## magnesium zinc telluride MgZn$_2$Te$_3$ [Cc], Ga$_\text{Te}$ center
ML-r²SCAN+rVV10 with HSE06 band edges results
remark: further charges may be stable
ε(0/1−) − E$_v$: 1.16 eV

## Mg2HgTe3 [Cmc21], Hg vacancy
ML-HSE results
remark: further charges may be stable
ε(0/1−) − E$_v$: 0.68 eV